ML-r²SCAN+rVV10 with HSE06 band edges gives NaCl(100) on top of InGa3N4(010) [wurtzite (11-20)] a hole barrier from NaCl into InGa3N4 of -2.78 eV.
ML-r2SCAN meta-GGA predicts that Co8NbRu2Ti (P-3m1) has an intraband plasma frequency of 2.97 eV.
ML-r²SCAN+rVV10 predicts that amorphous Zr0.42Hf0.33In0.25O0.645N0.82 (remark: a learned potential made the glass) has a per-atom formation energy of -2.22 eV per atom.
ML-HSE06 hybrid DFT predicts that phosphorus incorporated on the nitrogen sublattice in CHf2N4 (P-3m1) (remark: further charges may be stable) has a donor level (+1/0) above Ev of 0.85 eV.